A fitted model's guesses for possibly hypothetical materials (not calculations).

[ML-HSE06] rhombohedral MnFe2TcO6 (space group R3): clamped-ion dielectric permittivity ε(∞) = 6.76
[ML-r²SCAN] rhombohedral Hf2ZnAsC2N5 (space group R-3): electronic contribution to the dielectric constant from r2SCAN = 6.24
[ML-r²SCAN] Cd4Be3Ge3O12Se (space group P-43n): clamped-ion dielectric permittivity ε(∞) = 3.46
[ML-HSE06] tetragonal NaI3O8 (space group P-4): clamped-ion dielectric permittivity ε(∞) = 3.57
[ML-r2SCANh] CrMoO5 (space group C2/c): clamped-ion dielectric permittivity ε(∞) = 5.07
[ML-HSE06] CaZn(SeO4)2 (space group C2/m): clamped-ion dielectric permittivity ε(∞) = 2.92
[ML-r2SCAN and r2SCAN+rVV10] monoclinic Ta2O5 (space group P21/c): clamped-ion dielectric permittivity ε(∞) = 4.90
[ML-HSE06] monoclinic KBaBiWO6 (space group P21/m): clamped-ion dielectric permittivity ε(∞) = 4.15